# Machine-learning estimates for possibly hypothetical materials

* zirconium trisulfide (P2$_{1}$/m, no. 11), S vacancy hopping, path: the easiest: ML-HSE06 on a learned potential's paths migration barrier 1.10 eV
* barium iron niobium oxide (Ba$_{3}$FeNb$_{2}$O$_{9}$) (P$\bar{3}$m1, no. 164), Ba vacancy hopping, ion charge: 2, path: the easiest: ML-HSE06 on a learned potential's paths migration barrier 3.44 eV
* BaNi5Sb3 (Cmcm), Ba migration by the interstitial mechanism, path: the easiest: ML-r2SCAN on a learned potential's paths migration barrier 0.97 eV
* barium tin oxide (Ba$_{4}$SnO$_{6}$) (R$\bar{3}$c, no. 167), Ba vacancy hopping, ion charge: 2, path: the easiest: ML-r2SCAN on a learned potential's paths migration barrier 1.41 eV
* K3TaO4 (P2/c), K migration by the interstitial mechanism, charge: 2, path: the easiest: ML-HSE06 on a learned potential's paths migration barrier 0.17 eV
* Ba3Sr3As2P4 (P-62m), Ba migration by the vacancy mechanism, charge: 2, path: the easiest: ML-HSE06 on a learned potential's paths migration barrier 1.10 eV
* lanthanum cobalt oxide (Pnma, no. 62), La vacancy hopping, ion charge: 3, path: the easiest: ML-r2SCAN on a learned potential's paths migration barrier 3.44 eV
* scandia (Pbcn, no. 60), Sc vacancy hopping, ion charge: 3, path: the easiest: ML-r2SCAN on a learned potential's paths migration barrier 2.13 eV